These calculated values have been blurred a little, so none is exact

The ($\mathrm{V_{Al}}$–$\mathrm{Si_{Al}}$) defect complex in wurtzite AlN was studied in approximate HSE06, where its (+/0) thermodynamic transition level below the conduction band edge equals 4.88 eV. Within approximate HSE06, Be on Al's site next to a vacancy of As in zinc-blende AlAs (F-43m) is found to have a (0/−) thermodynamic transition level below the conduction band edge of 0.19 eV. Within approximate HSE06, the ($\mathrm{V_{O}}$–$\mathrm{C_{O}}$) defect complex in monoclinic HfO$_2$ (remark: C_O–v_O(+6) may not be converged) is found to have a (6+/4+) thermodynamic transition level below the conduction band edge of 3.14 eV. O on F's site next to interstitial H in CaF2 (Fm-3m) was studied in approximate HSE06, where its (2+/+) thermodynamic transition level below the conduction band edge equals 8.54 eV.